amorphous Sb53Ga35S12 by ML-r2SCAN with HSE06's shift (remark: a learned potential made the glass; this method failed a lab check) → predicted Tauc-plot optical bandgap 0.29 eV
I4/mmm ZrH2(101) on Fm-3m BaO(100), fit 2 by ML-r2SCAN+rVV10 with HSE06 band edges (remark: this method failed a lab check) → barrier height Φ_Bn 0.13 eV
glassy FeCoP (atomic ratio Fe:Co:P = 77:8:15) by ML-DFT (r2SCAN) (remark: a learned potential made the glass; the modulus is about 15% above a fully relaxed glass's) → elastic modulus 148 GPa
Ag10Sc13Na3SeS25 (C2) by ML-hybrid DFT (HSE06) → electronic contribution to the dielectric constant 6.76
Pt(001) in contact with Li2SiO3(100) by ML-r2SCAN+rVV10 with HSE06 band edges → barrier height Φ_Bn 3.98 eV
MnSb2S6 (P-3m1), (0001) facet by ML-DFT (r2SCAN) → ionisation energy 6.16 eV
Ba(110) in contact with Ta2O5(100) by ML-r2SCAN+rVV10 (remark: this method failed a lab check) → interfacial work of separation 1.60 J m-2
GaKGeTe3 (Cmcm), (100) facet by ML-r2SCAN+rVV10 → surface formation energy 0.29 J m-2